We used a machine-learned model to estimate what the named method would give for every value below; these are not calculations or measurements. Some random noise has been added.

Based on ML-predicted DFT-HSE06, the total association energy (energy released when the vacancy and all dopants come together, all species neutral) for a cluster of two Se and two C substituted next to a vacancy in diamond-cubic Ge (Fd-3m) is estimated at 4.98 eV.
Our ML-predicted DFT-r2SCAN estimate of the best-site segregation energy for one F atom in an interstitial position at the plane of contact between CoSi and SiGe(100) (remark: an idealized interface) is about -1.09 eV.
The value we adopt for the ML-predicted DFT-HSE06 association energy (positive means attraction) for neutral pair from neutral constituents of an interstitial Nb atom paired with C at the Hf position (Nb_i–C_Hf) in monoclinic hafnium dioxide is about 4.24 eV.
Evaluating the association energy (energy released on pairing, with all species neutral) for Br on the Se sublattice and substitutional Si on the Se site side by side in monolayer MoSe2 with ML-predicted DFT-HSE06 gives 1.4 eV.
In this work, the interstitial detachment energy (cost of moving the added interstitial far from the cluster, all species neutral) for C at an interstitial site trapped by a single C2V defect in Si-I at the ML-predicted DFT-HSE06 level is 3.13 eV.
For a system consisting of Ga on Y's site next to interstitial F in cubic Y2O3 (Ia-3), the ML-predicted DFT-HSE06 complex binding energy for neutral pair from neutral constituents (isolated defects minus complex) is about 0.8 eV.
Note on P occupying one Si site at the interface that Si(100) forms with Zr5Pb3 (remark: an idealized interface): bulk-to-interface segregation energy with ML-predicted DFT-r2SCAN is about -0.7 eV.
